Please note that all values here are machine-learned estimates of the indicated method's results, not actual calculations or measurements. Some random noise has been added.

For one Pt atom in an interstitial position at the buried interface of ScCo-covered Si(110) (remark: an idealized interface), the segregation energy per dopant atom at the ML-r2SCAN level of theory is -2.9 eV.
Here the work of separation after relaxation for NaF(001) (rock salt structure) covered first with Si at a dose of 1.3e15 cm^-2 and then with In(101) (remark: this method failed a lab check: a work of adhesion's change between two substrates) is given by ML-r2SCAN+rVV10 as 0.27 J/m².
For the nearest-neighbour configuration of Ta occupying one Hf site and C substituting for Hf in HfZrO4 (Pc), we find the ML-HSE06 binding energy (neutral pair relative to its separate neutral parts, positive if bound) to be 0.68 eV.
The ML-r2SCAN number for the interface segregation energy (lowest-energy interface site minus semiconductor bulk site) of Sn substituting for Si at an interface site in the NiB/Si(001) stack (remark: an idealized interface) is -0.6 eV.
System: Zn(0001) on TaB(111) (CrB structure) with 1.4e15 atoms/cm² of Mn trapped beneath the film (remark: this method has passed no lab check, and failed one on pairs that react); functional: ML-r2SCAN+rVV10; separation energy per unit area (after relaxation, impurity kept on the side that minimizes the energy): 3.3 J/m2.
Based on ML-r2SCAN, the relaxed work of separation (impurity left on the energetically preferred surface) for Sn(100) on W-ended WC(0001) (tungsten carbide structure) with C at 10.8 atoms per nm² trapped beneath the film (remark: not checked against measurements) is estimated at about 1.6 J/m².
Checked the ML-HSE06 neutral-state binding energy for Li substituting for Si next to the Ta-on-Ge substitution in SiGe, ordered as zinc blende (the real alloy is random) and got 3.1 eV.
Checked the ML-r2SCAN+rVV10 relaxed separation work for Sr(001) on litharge-type SnO(001) with 1.50 ML of B between them (remark: this method failed a lab check: a work of adhesion's change between two substrates) and got 0.32 J/m2.
What does ML-HSE06 give for the binding energy (drop in energy from two distant neutral defects to one neutral pair) of the first-neighbour pair formed by O occupying one C site and Mo on the C sublattice in C? 6.3 eV.
For the complex formed when a single Ru interstitial joins a single Be4V defect in Si (Fd-3m) (remark: all defects neutral), ML-HSE06 gives the incremental interstitial binding energy as 3.0 eV.
Our ML-HSE06 estimate of the pairwise binding energy for the nearest-neighbour configuration of the As-on-N substitution and the Mo_i defect in wurtzite GaN (remark: all defects neutral) is 1.17 eV.
For reference, the ML-HSE06 neutral-pair binding energy for Cr at a site normally held by La as a nearest neighbour of the N_i defect in La2O3 (P-3m1) is about 3.0 eV.
With exchange and correlation described by ML-HSE06, the pair stabilization energy (energy saved by combining two neutral defects into a neutral complex) for silicon containing an extra W atom between lattice sites and the Y_Si substitutional defect as nearest neighbours is about 2.15 eV.
With ML-r2SCAN, the segregation energy (energy change on moving the dopant from inside the semiconductor to its most stable interface site) for substitutional Al on the Si site at the interface of Si(110) with an overlayer of Pb (remark: an idealized interface) is about -1.10 eV.
We report the ML-HSE06 complex binding energy (sum of the two neutral formation energies minus that of the neutral pair) for a single Cu atom replacing W next to As on the Se sublattice in monolayer WSe2 as 0.7 eV.
When an interstitial Cl atom adjacent to a single Sb atom replacing Sc in Sc2O3 (Ia-3) is treated with ML-HSE06, the pair dissociation energy (energy needed to split the neutral pair into isolated neutral defects) is about 5.1 eV.
Entry for Sr occupying one B site paired with Pt substituting for B at nearest-neighbour distance in zinc-blende BAs: ML-HSE06 binding energy (cost of moving the two defects far apart, all species neutral) = 0.72 eV.
Entry for an interface between amorphous Si0.7Ge0.3O2 and Si(001) containing an extra Zn atom between lattice sites (remark: an idealized interface; a learned potential made the glass): ML-r2SCAN bulk-to-interface transfer energy (dopant energy at the best interface site minus that in the semiconductor) = -2.6 eV.
